Estimated by a model fitted to DFT

We ran surrogate r2SCAN+rVV10 on ZrO2 (100) (P4_2/nmc) on top of ZrS3 (001) (P2_1/m) and found that its work of separation per unit area is 0.61 J/m².
When Na (110) (Im-3m) on top of LaCuOSe (102) (P4/nmm) is calculated with surrogate r2SCAN+rVV10 (remark: this method failed a lab check: work of separation), the work of separation per unit area is 0.61 J/m².
When Mo (111) (Im-3m) on top of Sr2NBr (10-14) (R-3m) is calculated with surrogate r2SCAN+rVV10 (remark: this method failed a lab check: work of separation), the work of separation per unit area is 1.81 J/m².
When Ir2P (111) (Fm-3m) on top of AgInTe2 (001) (I-42d) is calculated with surrogate r2SCAN+rVV10 (remark: this method failed a lab check: work of separation), the work of separation per unit area is 1.88 J/m².
We ran surrogate r2SCAN+rVV10 on I4/m Ti5Te4(110) on R-3 BaSnF6(10-10) (remark: this method failed a lab check: work of separation) and found that its work of separation per unit area is 0.44 J/m².
When TiW (110) (Fd-3m) [bcc (110)] on top of Co (10-11) (P6_3/mmc) is calculated with surrogate r2SCAN+rVV10, the work of separation per unit area is 5.35 J/m².
We ran surrogate r2SCAN+rVV10 on Pd2Ge (11-21) (P-62m) on top of Hf3AlN (001) (Cmcm) and found that its work of separation per unit area is 3.38 J/m².
We ran surrogate r2SCAN+rVV10 on Rh2P (100) (Fm-3m) on top of Rh (111) (Fm-3m) and found that its work of separation per unit area is 4.48 J/m².
We ran surrogate r2SCAN+rVV10 on W2B (211) (I4/mcm) on top of KDyS2 (10-14) (R-3m) (remark: this method failed a lab check: work of separation) and found that its work of separation per unit area is 1.48 J/m².
We ran surrogate r2SCAN+rVV10 on P42/mnm RuO2(100) on P4/mmm PdHg(101) and found that its work of separation per unit area is 1.06 J/m².
We ran surrogate r2SCAN+rVV10 on Fm-3m VN(100) on P63/mmc Co(10-11) and found that its work of separation per unit area is 2.9 J/m².
When Ta (100) (Im-3m) on top of LuN (100) (Fm-3m) is calculated with surrogate r2SCAN+rVV10 (remark: this method failed a lab check: work of separation), the work of separation per unit area is 4.08 J/m².